Estimates, from a fitted model

Ga2O7P2Sr datasheet
ML-estimated effective mass of electrons (typ.): 1.1 m₀